ML-r2SCAN with hybrid band edges predicts that a-TiSrO3/GaN (remark: a learned potential made the glass; this method failed a lab check) has a conduction-band edge of TiSrO3 above that of GaN of 1.7 eV.

ML-r2SCAN with hybrid band edges gives amorphous Er0.7Y0.3O1.29P0.14 on 4H-SiC (remark: a learned potential made the glass; this method failed a lab check; 4f levels left out) a conduction-band edge of Er0.7Y0.3O1.29P0.14 above that of 4H-SiC of 0.1 eV.

ML-r2SCAN with hybrid band edges gives a-Sc0.5Zr0.5O1.07N0.46/4H-SiC (remark: a learned potential made the glass; this method failed a lab check) a conduction-band edge of Sc0.5Zr0.5O1.07N0.46 above that of 4H-SiC of -0.2 eV.

ML-r2SCAN with hybrid band edges predicts that a-B0.7Ga0.3O1.5/Ge7Sn (remark: a learned potential made the glass; this method failed a lab check) has a conduction-band edge of B0.7Ga0.3O1.5 above that of Ge7Sn of 3.3 eV.

ML-r2SCAN with hybrid band edges predicts that a-PO1.09N0.27/1L MoS2 (remark: a learned potential made the glass; this method failed a lab check) has a conduction-band edge of P1O1.09N0.27 above that of MoS2 of 3.0 eV.

ML-r2SCAN with hybrid band edges predicts that a-GeO0.44N1.04/GaP (remark: a learned potential made the glass; this method failed a lab check) has a conduction-band edge of Ge1O0.44N1.04 above that of GaP of 0.1 eV.

ML-r2SCAN with hybrid band edges gives a-Zr0.8Ho0.2O1.9/InGaAs2 (remark: a learned potential made the glass; this method failed a lab check; 4f levels left out) a conduction-band edge of Zr0.8Ho0.2O1.9 above that of InGaAs2 of 2.4 eV.

ML-r2SCAN with hybrid band edges predicts that a-Ho0.7Si0.3O1.41N0.16/GaN (remark: a learned potential made the glass; this method failed a lab check; 4f levels left out) has a conduction-band edge of Ho0.7Si0.3O1.41N0.16 above that of GaN of 2.1 eV.

ML-r2SCAN with hybrid band edges predicts that a-Ti0.9Zr0.1O1.71N0.19/4H-SiC (remark: a learned potential made the glass; this method failed a lab check) has a conduction-band edge of Ti0.9Zr0.1O1.71N0.19 above that of 4H-SiC of -0.6 eV.

ML-r2SCAN with hybrid band edges predicts that amorphous Sm0.6Tb0.4Te1.5 on GaN (remark: a learned potential made the glass; this method failed a lab check; 4f levels left out) has a conduction-band edge of Sm0.6Tb0.4Te1.5 above that of GaN of 0.9 eV.

ML-r2SCAN with hybrid band edges gives amorphous Nd0.8Ti0.2O1.6 on monolayer WSe2 (remark: a learned potential made the glass; this method failed a lab check; 4f levels left out) a conduction-band edge of Nd0.8Ti0.2O1.6 above that of WSe2 of 2.7 eV.

ML-r2SCAN with hybrid band edges gives amorphous Ba0.9Sc0.1O1.05 on GaN (remark: a learned potential made the glass; this method failed a lab check) a conduction-band edge of Ba0.9Sc0.1O1.05 above that of GaN of 0.9 eV.

ML-r2SCAN with hybrid band edges gives a-Mg0.9Ba0.1O/GaN (remark: a learned potential made the glass; this method failed a lab check) a conduction-band edge of Mg0.9Ba0.1O1 above that of GaN of 1.1 eV.

ML-r2SCAN with hybrid band edges predicts that amorphous Si0.8Ba0.2O1.1N0.47 on GaN (remark: a learned potential made the glass; this method failed a lab check) has a conduction-band edge of Si0.8Ba0.2O1.1N0.47 above that of GaN of 2.7 eV.

ML-r2SCAN with hybrid band edges gives a-Sc0.7Mg0.3O1.35/GaN (remark: a learned potential made the glass; this method failed a lab check) a conduction-band edge of Sc0.7Mg0.3O1.35 above that of GaN of 1.7 eV.

ML-r2SCAN with hybrid band edges gives a-Ti0.8Mg0.2O1.8/GaAs (remark: a learned potential made the glass; this method failed a lab check) a conduction-band edge of Ti0.8Mg0.2O1.8 above that of GaAs of 0.8 eV.